{"compound": "orthorhombic FeNi2Ta", "space_group": "Amm2", "system": "(0 0 1) face", "method": "ML-RPBE", "DFT-RPBE CO adsorption energy [eV]": -1.67}
{"compound": "orthorhombic AgLa4N2", "space_group": "Cmcm", "system": "(1 0 1) face", "method": "ML-RPBE", "DFT-RPBE CO adsorption energy [eV]": -1.91}